Surrogate-model predictions

θ-aluminum oxide, migration of the Br<sub>O</sub>–Vac<sub>O</sub> pair, charge state +1 / ML-predicted r2SCAN / migration barrier 4.32 eV
low quartz (silicon dioxide), complex of P incorporated on the O sublattice and Mg incorporated on the Si sublattice (PO–MgSi) / estimated HSE06 (remark: shallow levels aren't counted) / transition level above valence band (-2/-3) 6.13 eV
silicon (Si), complex of the Li interstitial and a substitutional As impurity (Li<sub>i</sub>–As<sub>Si</sub>) / estimated HSE06 / binding energy (positive if they attract) (As_Si(+1) + Li_i(+1) → As_Si–Li_i(+2)) -0.47 eV
bixbyite scandia, Sn<sub>i</sub> migration, charge state +4 / surrogate r2SCAN / migration barrier 2.16 eV
germanium (Ge), complex of the vanadium interstitial and a substitutional Ga impurity / ML-HSE06 / binding energy (positive if they attract) (Ga_Ge(-1) + vanadium_i(+2) → Ga_Ge–vanadium_i(+1)) 0.8 eV
zinc-blende silicon carbide, complex of O incorporated on the C sublattice and Ge incorporated on the C sublattice (OC–GeC) / ML-HSE06 (remark: shallow levels aren't counted) / transition level above valence band (+1/0) 1.82 eV
HZO (HfZrO<sub>4</sub>) in No. 7, complex of Te incorporated on the O sublattice and F incorporated on the O sublattice (TeO–FO), ordered arrangement of the alloy atoms / ML-predicted HSE06 / binding energy (positive if they attract) (Fermi level at the host's own trapped hole's level) -0.88 eV
monoclinic hafnia, complex of the Li interstitial and a vacant O site (Li<sub>i</sub>–Vac<sub>O</sub>) / ML-HSE06 (remark: shallow levels aren't counted) / transition level below conduction band (+1/0) 0.93 eV
zinc(II) oxide (ZnO), complex of Sn incorporated on the Zn sublattice and Lu incorporated on the Zn sublattice (SnZn–LuZn) / ML-predicted HSE06 / binding energy (positive if they attract) (between neutral defects) 0.04 eV
gallium(III) arsenide (GaAs), complex of a Ga-on-As antisite defect and C incorporated on the As sublattice (GaAs–CAs) / ML-HSE06 / binding energy (positive if they attract) (C_As(-1) + Ga_As(+1) → C_As–Ga_As(0)) 0.48 eV
alpha-quartz germania in No. 152, complex of Mo incorporated on the Ge sublattice and Mg incorporated on the Ge sublattice (MoGe–MgGe) / surrogate HSE06 / binding energy (positive if they attract) (Mg_Ge(-1) + Mo_Ge(+1) → Mg_Ge–Mo_Ge(0)) 2.96 eV
Si2N2O in Cmc21, Li on Si's site next to a vacancy of N / ML-estimated HSE06 / binding energy (positive if they attract) (Fermi level at the conduction band's bottom) -1.57 eV